Estimated by a model fitted to DFT

{"formula": "Ibam Ti6Ge5(110) on P63/mmc Cr2AlC(0001)", "xc": "surrogate r2SCAN+rVV10", "work of separation [J/m²]": 4.7}